Properties predicted by machine learning for materials that may not exist (not first-principles results)

Sb12H17Cl3N2Pd (space group P-1) by ML-r²SCAN+rVV10 -> formation energy from the elements -0.23 eV per atom
Zr10SnO21 (space group P-1) by ML-r²SCAN -> formation energy from the elements -3.53 eV per atom
Gd3NbBi4C6 (space group Pm-3m) by ML-r²SCAN+rVV10 -> formation energy from the elements -0.19 eV per atom
CuNOF4 (space group C2/m) by ML-r²SCAN+rVV10 -> formation energy from the elements -1.19 eV per atom